{"compound": "tetragonal LaCu₂O₄", "space_group": "I4₁/a", "method": "ML-r²SCAN", "me* in the ab plane [m_e]": 2.07}
{"compound": "tetragonal Pd₈Se", "space_group": "P4/mmm", "method": "ML-r²SCAN", "reflectivity at 650 nm [%]": 69.8}
{"compound": "monoclinic Ni₂ZnO₃", "space_group": "Cc", "method": "ML-r²SCAN", "maximum squared thickness-shear coupling factor [%]": 6.1}
{"compound": "cubic Mo₃Ge", "space_group": "Pm3̄n", "method": "ML-r²SCAN", "cohesive energy (E_coh) [eV atom⁻¹]": 5.37}